Estimates, from a fitted model

ML-estimated static dielectric constant ε_s
AuIn6La3O15: 19.0
GdBa4B3O10: 11.8
MnZnAg2O4: 13.6
NiNb2ZrO8: 24.0
Na1.94Sr0.06ZnSiO4: 7.4
Al3NdSr4O10: 13.1
Ca3N4: 12.6
La1.95Pr0.05NiO4.13: 30.2
As0.95Si0.05 [R-3m, rhombohedral]: 23.5
SnNbTbO6: 20.0
GdZrTe4: 23.9
TeAgBSO8: 7.7
Cl6FeGe: 5.2
Sr5Ta2.25Nb1.75O15 [P-3m1, trigonal]: 35.9
V2CaSr3O9: 11.8
AlIrTaO6: 18.4